Properties predicted by machine learning for possibly hypothetical materials (not simulated directly):

Sr3SnOSe4 in Immm by ML-DFT-r2SCAN => cohesive energy per atom 4.2 eV per atom
monoclinic Sr3H9Cl2FeBrO2 in P21/c by ML-r2SCAN+rVV10 => cohesive energy per atom 3.6 eV per atom
orthorhombic Sn2AgPdMg2 in Ibam by ML-DFT-r2SCAN => cohesive energy per atom 3.1 eV per atom
hexagonal MoTiP in P-62m by ML-DFT-r2SCAN => cohesive energy per atom 5.6 eV per atom
Pt2As3N7 in C2 by ML-DFT-r2SCAN => cohesive energy per atom 4.2 eV per atom
Sn2PtO6 in P-31m by ML-r2SCAN+rVV10 => cohesive energy per atom 4.7 eV per atom
orthorhombic GeTeSe in Pmmn by ML-r2SCAN+rVV10 => cohesive energy per atom 3.2 eV per atom
cubic Hg3AgY4 in Im-3m by ML-DFT-r2SCAN => cohesive energy per atom 3.2 eV per atom
K5V2Te6 in P1 by ML-DFT-r2SCAN => cohesive energy per atom 3.0 eV per atom
triclinic CuIn2CsHCl7 in P-1 by ML-r2SCAN+rVV10 => cohesive energy per atom 3.1 eV per atom
trigonal In4Zr9LaN14 in P-3m1 by ML-DFT-r2SCAN => cohesive energy per atom 6.2 eV per atom
monoclinic Pt4Ni8Co3 in Cc by ML-DFT-r2SCAN => cohesive energy per atom 5.0 eV per atom